Machine-learning estimates, not calculations

At the ML-estimated r2SCAN+rVV10 level, AuSn4(010) (Ccce)/ZrRh3(111) (Pm-3m) shows a work of separation of 2.9 J/m².